Output of a DFT surrogate for known or invented materials (not first-principles results):

ML-r2SCAN+rVV10 run on RbHgCl3 (Pnma) (remark: without LO-TO splitting) finished: ω_max(Γ) = 292 cm⁻¹
ML-r2SCAN+rVV10 run on Cr2Mo7W7S10O21 (Ibca), at 300 K finished: lattice thermal conductivity κl in the absence of isotopic disorder = 15.6 W/(m·K)